At the ML-r2SCAN+rVV10 level, Cmc21 Bi2GeO5(110) on P21/c Ba2TiO4(10-1) shows an interface dipole of 0.18 eV. According to ML-r2SCAN+rVV10 and r2SCAN, BSeF (R3m) has a maximum TSM electromechanical coupling k² of 8.8 %. According to ML-r2SCAN+rVV10 shifted to the HSE06 gap, KSbAt$_{4}$ (C2/m) has a direct absorption coefficient at 589 nm of 11.4 per μm. At the ML-r2SCAN level, Sr$_{4}$MgGa$_{3}$ (Pmm2) shows an Im ε$_{inter}$ at ħω = 1 eV of 20.7. At the ML-r2SCAN level, Sc3Al4Si6 (P-3m1) shows a reflectivity (550 nm) of 49.4 %. According to ML-r2SCAN, La$_{2}$Cu$_{4}$NiAl$_{3}$ (P$\bar{4}$m2) has an Im ε$_{inter}$ at ħω = 2 eV of 14.6. At the ML-r2SCAN level, NbZr$_{3}$ (P4/mmm) shows a CIELAB lightness of 78.0. According to ML-r2SCAN+U, Mn6Be2CoBO14 (C2) has a VB1–VB2 splitting in the spin channel of the VBM of 0.066 eV. According to ML-r2SCAN, Pd5PMg6 (Immm) has an unscreened intraband plasma energy of 4.89 eV. According to ML-r2SCAN+rVV10, NiPtS$_{2}$Br$_{2}$ (P$\bar{3}$m1) has an effective mass of holes in the c direction of 3.6 m₀. At the ML-r2SCAN level, La3OsRh2In3 (P-62m) shows a total DOS at the Fermi energy of 0.72 per eV per atom. According to ML-r2SCAN+SOC, Be$_{6}$SiO$_{8}$ (P6$_{3}$/mmc) has a spin splitting of the valence band of 0.00 meV. According to ML-r2SCAN, Hg$_{3}$Au$_{2}$Al$_{4}$ (C2/m) has an ε$_{1}$ at 633 nm of -16.5. According to ML-r2SCAN, Sr$_{2}$InSn$_{2}$ (C2/m) has a cohesive energy with SOC of 3.03 eV atom⁻¹. At the ML-r2SCAN+rVV10 with HSE06 band edges level, an As$_{\mathrm{S}}$ center in WNiS$_{4}$ (Amm2) (remark: further charges may be stable) shows a (−1/0) defect level below the bottom of the conduction band of 0.60 eV. According to ML-r2SCAN, Li$_{11}$V$_{5}$O$_{16}$ (P$\bar{1}$) has a min(E$_{non}$-FM) − E$_{FM}$ of -3 meV per magnetic atom.